Estimates, from a fitted model

For each compound: ML-estimated Debye temperature [K]; ML-estimated bulk modulus [GPa]
Mg<sub>0.34</sub>Zn<sub>0.51</sub>Co<sub>4</sub>As<sub>12</sub>, 385 116
Ni<sub>4</sub>Pd<sub>3</sub>Sb<sub>12</sub>Y [No. 204], 253 100
CoO<sub>1.16</sub>Te<sub>0.84</sub>, 327 112
Nd5AgS3, 236 71
CoFeSn, 323 131
LaGaP<sub>0.9</sub>B<sub>0.1</sub>O<sub>0.85</sub>, 320 79
Pd<sub>0.8</sub>Pt<sub>0.2</sub>S<sub>2</sub>, 257 45.8
CaCoOP, 452 102
Fe<sub>2</sub>Sn<sub>2</sub>Sr, 235 58
CdEuIr [No. 189], 177 83
Co<sub>3</sub>Ga<sub>2</sub>La [No. 191], 377 119
InLuNi<sub>2</sub>, 280 115
Ga<sub>15</sub>Mn<sub>35</sub>Ni<sub>50</sub>, 337 126
B<sub>6</sub>Ce<sub>3</sub>Ru<sub>8</sub>, 354 213
BaCu<sub>3</sub>P, 269 67
Cd<sub>0.1</sub>Ga<sub>0.8</sub>Sb<sub>0.9</sub>Te<sub>0.2</sub>, 234 54
TbB2Si2, 531 135
Rh<sub>2</sub>ScSi<sub>2</sub>, 421 177
Cr3RhPt, 373 184
LaRh2Bi2, 184 99
DyZnAl, 327 74
As<sub>2</sub>Hg<sub>3</sub>, 130 42.9
BaNi<sub>1.79</sub>Co<sub>0.21</sub>As<sub>2</sub>, 248 68
GeHfPd<sub>2</sub>, 212 156
C<sub>2</sub>Ir<sub>2</sub>V [No. 9], 345 271
CdSbZn<sub>2</sub>, 187 48.6
CaO<sub>6</sub>PtSr<sub>2</sub> [No. 12], 378 128
CaCu<sub>2</sub>Sb<sub>2</sub>, 234 66
LaFeAsO0.96H0.04, 313 86
AsPt, 196 154
NdP2, 345 76
O<sub>4</sub>SiTi, 727 173